Estimated by a model fitted to DFT

When a pair made of substitutional As on the O site and substitutional P on the O site (As<sub>O</sub>–P<sub>O</sub>) in β-gallium(III) oxide is calculated with ML-DFT-HSE06, the binding energy (positive if they attract) (As_O(0) + P_O(+1) → As_O–P_O(+1)) is 1.65 eV.

We ran ML-predicted DFT-r2SCAN on vacancy-mediated Te diffusion on the O sublattice in hexagonal lanthana (-2 charge state) and found that its migration barrier is 3.35 eV.

When Cd on Hf's site next to Lu on Hf's site in monoclinic HfO2 (P21/c) is calculated with estimated DFT-HSE06 (remark: shallow levels aren't counted), the transition level above valence band (0/-1) is 0.84 eV.

When a pair made of substitutional Sn on the W site and substitutional Zr on the W site (Sn<sub>W</sub>–Zr<sub>W</sub>) in 2H-tungsten disulphide (P6<sub>3</sub>/mmc) is calculated with surrogate DFT-HSE06 (remark: shallow levels aren't counted), the transition level above valence band (0/-1) is 0.1 eV.

When a pair made of substitutional Ga on the N site and substitutional Ti on the Si site (Ga<sub>N</sub>–Ti<sub>Si</sub>) in beta-silicon nitride (P6<sub>3</sub>/m) is calculated with ML-predicted DFT-HSE06, the binding energy (positive if they attract) (Ga_N(-2) + Ti_Si(-2) → Ga_N–Ti_Si(-4)) is -0.87 eV.

When vacancy-mediated Ta diffusion on the Al sublattice in θ-aluminum oxide (-2 charge state) is calculated with ML-predicted DFT-r2SCAN, the migration barrier is 2.75 eV.

We ran ML-DFT-HSE06 on a pair made of substitutional As on the Ga site and substitutional Y on the Ga site (As<sub>Ga</sub>–Y<sub>Ga</sub>) in InGaZnO<sub>4</sub> (IGZO) (P2/m) (an ordered alloy) and found that its binding energy (positive if they attract) (Fermi level at the conduction band's bottom) is 0.19 eV.

We ran ML-estimated DFT-HSE06 on P on B's site next to interstitial Fe in h-BN (P63/mmc) and found that its binding energy (positive if they attract) (P_B(-1) + Fe_i(0) → P_B–Fe_i(-1)) is 2.82 eV.

We ran ML-estimated DFT-HSE06 on a pair made of substitutional C on the O site and substitutional Sr on the Hf site (C<sub>O</sub>–Sr<sub>Hf</sub>) in hafnon (hafnium orthosilicate) (remark: shallow levels aren't counted) and found that its transition level above valence band (+1/0) is 3.09 eV.

When a pair made of a substitutional Cl impurity and a substitutional In impurity (Cl<sub>C</sub>–In<sub>C</sub>) in cubic diamond (carbon) is calculated with estimated DFT-HSE06, the binding energy (positive if they attract) (Cl_C(+1) + In_C(-1) → Cl_C–In_C(0)) is 2.94 eV.

We ran ML-predicted DFT-HSE06 on a pair made of substitutional B on the Zr site and Ni at an interstitial site (B<sub>Zr</sub>–Ni<sub>i</sub>) in monoclinic zirconium dioxide and found that its binding energy (positive if they attract) (B_Zr(0) + Ni_i(+2) → B_Zr–Ni_i(+2)) is 2.06 eV.

We ran ML-predicted DFT-HSE06 on vacancy-mediated Re diffusion on the Si sublattice in 3C-silicon carbide (+2 charge state) and found that its migration barrier is 5.67 eV.

We ran surrogate DFT-r2SCAN on interstitial Y diffusion in GaN (gallium(III) nitride) (+1 charge state) and found that its migration barrier is 1.76 eV.

We ran ML-estimated DFT-HSE06 on a pair made of substitutional Ga on the P site and an In vacancy defect (Ga<sub>P</sub>–Vac<sub>In</sub>) in InP (indium(III) phosphide) and found that its binding energy (positive if they attract) (Ga_P(0) + v_In(-1) → Ga_P–v_In(-1)) is 2.54 eV.

When a pair made of substitutional F on the As site and Na at an interstitial site (F<sub>As</sub>–Na<sub>i</sub>) in GaAs (gallium(III) arsenide) is calculated with ML-estimated DFT-HSE06, the binding energy (positive if they attract) (F_As(0) + Na_i(+1) → F_As–Na_i(+1)) is 0.56 eV.

We ran ML-predicted DFT-HSE06 on a pair made of F at an interstitial site and K at an interstitial site (F<sub>i</sub>–K<sub>i</sub>) in Si (silicon) and found that its binding energy (positive if they attract) (F_i(-1) + K_i(+1) → F_i–K_i(0)) is 0.86 eV.